Q: What does ML-r²SCAN+rVV10 give for Fm-3m Pt(111) on P63/mmc SrCuAs(10-12), fit 3?
A: The shortest distance across is 2.5 Å.

Task: estimate the ML-DFT-r2SCAN result for intermetallic SrCu<sub>2</sub>Al<sub>4</sub>In (space group #25).
Answer: lowest plasmon 13 eV

Task: estimate the ML-HSE06+SOC result for indium phosphide/GaAs<sub>1−x</sub>Sb<sub>x</sub> (x = 0.5), (110) orientation, at the in-plane lattice constant of Al<sub>0.4375</sub>Ga<sub>0.5625</sub>As.
Answer: estimated first layer's gap 1.3 eV

Q: What does ML-r²SCAN+rVV10 with HSE06 band edges give for an AlB2-type ytterbium disilicide (10-11)/tetragonal silver aluminum sulfide (101) stack (remark: this method failed a lab check)?
A: The hole barrier is 1.8 eV.